Estimates from a network trained on simulations for materials that may not exist (not calculations).

| Compound | Space group | Functional | Result |
|---|---|---|---|
| AlRuSbO6 | P-1 | ML-DFT (r2SCAN) | hydrostatic pressure coefficient of the energy gap -2 meV/GPa |
| BaCaIr2Si2 | P4mm | ML-DFT (r2SCAN) | reflectance R(λ_dip) 29.9 % |
| Ca3Y5Ni2B3C | P-3m1 | ML-DFT (r2SCAN) | elastic constant C12 33 GPa |
| W4V3Cr | P4/mmm, tetragonal | ML-DFT (r2SCAN) | ρλ 7.8 ×10⁻¹⁶ Ω m² |